Estimates, from a fitted model

For each compound: ML-estimated volume per atom [Å³]; ML-estimated melting temperature T_m [kelvins]
NaH9Rh2Se5O12 = 11.72 638
rubidium lithium lutetium iodide Rb2LiLuI6 = 40.6 868
AlAs2H2CO6 = 12.62 712
PbS0.1Te0.9 (Fm-3m, no. 225) = 32.6 1155
Ir3B = 12.28 1860
CoNi6Ge6 = 12.94 1127
NaFe2W3O12 = 12.75 1367
CsSBiO6 = 17.19 967
V2Mg(P2O7)2 = 11.56 1419
cobalt rhodium oxide Co20Rh8O19 = 10.69 1510
YSi2Ir0.25Rh2.75 = 15.46 2094
Na(NiS)2 = 16.11 1208
sodium tin sulfide Na2Sn2S5 = 23.5 899
EuRh3Bi2 = 20.5 1443
Pr2Zn5Ni intermetallic = 18.93 1152
YP4HO12 = 12.80 1014
FeCu3O3F3 = 11.23 1215
Ca2NCl = 19.09 1780
Sr5Bi3 intermetallic (P63/mcm, no. 193) = 37.7 1592
cesium molybdenum chloride Cs2MoCl4 = 34.4 732
Rb2TiCl6O18 = 15.54 474
Li9Ho2Mo3N3O12 = 12.01 1319
Bi6S4N3Cl (Pnma) = 21.8 1009
K2MnP2H2O8 = 12.65 993
Ru2Sb2O7 = 11.58 1509
Cu3Sn2Ge3N6 = 13.56 1128
Ge3Hf3Nb2 = 17.96 2418
Te2H4PbC6 = 16.12 612
BaCu4Bi3 = 23.0 968
As3Br2O5F13 = 15.09 361
RhPH4ClO3 = 12.15 556
K2MnSeO4F3 = 15.56 830